Estimated by a model fitted to DFT

monoclinic ZrO2 (P21/c), complex of substitutional Sr on the Zr site and W occupying one Zr site at nearest-neighbour separation; ML-HSE06 (remark: shallow levels aren't counted); depth of the 0/-1 level below the CBM: 1.81 eV